Estimates for ideal, clean interfaces

Compound & Theory & Remark & Work of separation W_sep [J/m^2] \\
\hline
face-centered cubic platinum(111) on a tetragonal Ba4Sb2O(001) substrate & ML-r2SCAN+rVV10 & this method failed a lab check: work of separation & 1.8 \\
B2 thorium monotelluride (110) on a tetragonal CuAu(110) substrate & ML-r2SCAN+rVV10 & - & 2.2 \\
rhombohedral HgIn(10-14) on an orthorhombic Li2PdO2(001) substrate & ML-r2SCAN+rVV10 & this method failed a lab check: work of separation & 0.6 \\
Be(0001) on GaN(11−20) (wurtzite structure) & ML-r2SCAN+rVV10 & this method failed its lab check & 1.9 \\
rhombohedral molybdenum diboride (10-14) on a trigonal titanium diselenide (0001) substrate & ML-r2SCAN+rVV10 & - & 0.9 \\
cubic ZrIr3(100) on a rhombohedral Zr3O(10-11) substrate & ML-r2SCAN+rVV10 & - & 5.3 \\
Au(111) on OsO2(101) (rutile structure) & ML-r2SCAN+rVV10 & this method has passed no lab check, and failed one on pairs that react & 1.4 \\
cubic Sr3SnO(100) on a monoclinic Pt6Si5(001) substrate & ML-r2SCAN+rVV10 & - & 2.1 \\
NiAl(110) on Hf-ended SrHfO3(010) (orthorhombic perovskite structure) & ML-r2SCAN+rVV10 & this method failed a lab check: a work of adhesion's change between two substrates & 1.3 \\
Os(0001) on C-ended Ti3AlC(001) (antiperovskite structure) & ML-r2SCAN+rVV10 & this method has passed no lab check, and failed one on pairs that react & 4.7 \\
I41md NbAs(101) on Fm-3m PbTe(110) & ML-r2SCAN+rVV10 & this method failed a lab check: work of separation & 1.1 \\
tetragonal diplatinum silicide (100) on a hexagonal Hf5Ge3(10-11) substrate & ML-r2SCAN+rVV10 & - & 3.5 \\
orthorhombic Ti3B4(001) on a monoclinic tantalum triselenide (001) substrate & ML-r2SCAN+rVV10 & - & 2.2 \\
P4mm PbTiO3(100) on Pnma SrCaSn(100) & ML-r2SCAN+rVV10 & - & 1.3 \\
Im-3m Ta(110) on P4/mmm CuAu(101) & ML-r2SCAN+rVV10 & - & 3.9 \\
P63/mmc TaS2(0001) on R-3 ZnGeO3(0001) & ML-r2SCAN+rVV10 & this method failed a lab check: work of separation & 0.5 \\
full-Heusler Co2MnAl(100) on an orthorhombic calcium orthostannate (010) substrate & ML-r2SCAN+rVV10 & this method failed a lab check: work of separation & 2.8 \\
anti-ThCr2Si2-type Gd2BiO2(001) on a hexagonal niobium diboride (0001) substrate & ML-r2SCAN+rVV10 & - & 3.3 \\
hexagonal beryllium oxide (10-10) on a B1 lithium fluoride (100) substrate & ML-r2SCAN+rVV10 & - & 0.8 \\
tantalum(110) in contact with Si-ended pentatungsten trisilicide (110) & ML-r2SCAN+rVV10 & this method has passed no lab check, and failed one on pairs that react & 4.5 \\
tetragonal Ta3B2(110) on a tetragonal tungsten monoboride (001) substrate & ML-r2SCAN+rVV10 & - & 5.4 \\
L12 trinickel silicide (111) on a tetragonal AgLaOS(001) substrate & ML-r2SCAN+rVV10 & this method failed a lab check: work of separation & 1.7 \\
B2 YbIn(100) on a C49 zirconium disilicide (001) substrate & ML-r2SCAN+rVV10 & - & 2 \\
tetragonal Sr3Ti2O7(001) on an orthorhombic barium zinc oxysulfide (010) substrate & ML-r2SCAN+rVV10 & - & 0.4 \\
cubic TiIr3(100) on an orthorhombic Pd3S(001) substrate & ML-r2SCAN+rVV10 & - & 4.1 \\
Pm-3m LaZn(100) on P-43m Cu3NbSe4(100) & ML-r2SCAN+rVV10 & this method failed a lab check: work of separation & 1.9 \\
Pm-3m ScF3(110) on P-3m1 La2O3(01-11) & ML-r2SCAN+rVV10 & - & 1.2 \\
α-Al(100) on a cubic potassium hexachloroplatinate (100) substrate & ML-r2SCAN+rVV10 & this method failed a lab check: work of separation & 0.3 \\
orthorhombic phosphorus pentoxide (100) on a half-Heusler niobium iron antimonide (110) substrate & ML-r2SCAN+rVV10 & - & 0.5 \\
Pm-3m ZrRh3(100) on P42/mnm MoO2(100) & ML-r2SCAN+rVV10 & - & 2.6 \\
orthorhombic platinum monogermanide (101) on a cubic carbon(111) substrate & ML-r2SCAN+rVV10 & this method failed a lab check: work of separation & 4 \\
tetragonal Rb2CaH4(001) on a cubic gallium antimonide (110) substrate & ML-r2SCAN+rVV10 & - & 0.3 \\